Estimates, from a fitted model

# ML-estimated fundamental gap [eV]; ML-estimated volume modulus [GPa]; ML-estimated formation enthalpy [eV atom⁻¹]
Cu2SnSe2.21S0.79 = 0.83 63 -0.35
Cd1 K2 O6 Si2 = 5.00 70 -2.61
La0.6Gd0.4Ag3S3 = 1.68 62 -0.96
Ca1 Ge2 O6 Sr1 = 4.93 99 -2.65
PbS₀.₂₅O₀.₇₅ = 1.60 21.3 -1.00
La₂Mn₂Se₂O₂.₉₉S₀.₀₁ = 1.45 76 -2.52
Gd1 O2 = 5.00 160 -3.28
LaCuTe₀.₇Se₀.₃O = 2.34 73 -2.11
Al7 As4 P3 = 2.14 81 -0.71
Ag3 Cl7 Er2 Te1 = 3.01 34.9 -1.61
S2 Sb1 = 1.65 29.3 -0.25
CuSn0.8Bi0.2Te2 = 0.36 37.7 -0.24
orthorhombic Rb1 Se4 Tb2 Tl1 [Cmcm, #63] = 1.82 39.6 -1.73
Cs₀.₉₇Rb₀.₀₃VTe₃ = 0.43 15.8 -0.66
Zr₀.₃Ti₀.₇S₃ = 1.21 45.9 -1.36
LaCd₂.₉₅Zn₀.₀₅P₃ = 0.76 60 -0.63
rhombohedral Bi₀.₈₇Sb₁.₁₃Te₂Se [R3̄m, #166] = 0.25 43.8 -0.18
Ni1 O4 Rh2 = 1.78 190 -1.04
La3InGe0.125Si0.375S7 = 2.63 61 -1.88
Al4 Cd1 S1 Sb4 = 1.47 56 -0.38
Ag₀.₉₄Na₀.₀₆BiSeO = 0.99 73 -0.69
Ag3 Cs1 O6 Se2 = 3.13 35.0 -0.88
Ca2P6O11 = 6.16 38.9 -2.50
trigonal Ba₁.₇₂₄H₂.₄₃₇F₀.₀₁Cl [P3̄m1, #164] = 3.15 30.3 -1.32